| Crystal | Space group | Case | Theory | Heat-capacity-weighted anharmonic phonon linewidth as a percentage of frequency |
|---|---|---|---|---|
| Ba3Te2Se | P-3m1 | at 300 K | ML-r2SCAN+rVV10 | 0.99 |
| Fr4BaZrHgTe6 | Pmc21 | at 300 K | ML-r2SCAN+rVV10 | 5.89 |
| Cu3Ga2LiOS2 | P-1, no. 2 | at T = 300 K | ML-DFT (r2SCAN) | 6.76 |
| Br6CsGa3O6Te2 | P6_3mc, no. 186 | at T = 300 K | ML-DFT (r2SCAN) | 3.82 |
| CaO12S3Sn | R3c, no. 161 | at T = 300 K | ML-DFT (r2SCAN) | 6.22 |
| Bi2O9Sc4 | P2, no. 3 | at T = 300 K | ML-DFT (r2SCAN) | 2.65 |
| MgMn2Sb2 | P-3m1 | at 300 K | ML-r2SCAN+rVV10 | 3.88 |
| TiVMoWS16 | P3m1 | at 300 K | ML-DFT (r2SCAN) | 1.02 |
| BaCd2O8V2 | R-3, no. 148 | at T = 300 K | ML-DFT (r2SCAN) | 4.63 |
| GaGeSe3 | P-31m, no. 162 | at T = 300 K | ML-r2SCAN+rVV10 | 4.06 |
| BeSiAsP | Cc | at 300 K | ML-DFT (r2SCAN) | 0.21 |
| Co5Mg3O8 | R-3m, no. 166 | at T = 300 K | ML-r2SCAN+U | 1.60 |
| AgNb3O8 | P2_1/c, no. 14 | at T = 300 K | ML-DFT (r2SCAN) | 3.97 |
| AuBiKRbSe4 | R-3m, no. 166 | at T = 300 K | ML-r2SCAN+rVV10 | 5.20 |
| O4TaY | C2/c, no. 15 | at T = 300 K | ML-DFT (r2SCAN) | 2.16 |
| O8Se3Ti | Ia-3, no. 206 | at T = 300 K | ML-DFT (r2SCAN) | 6.51 |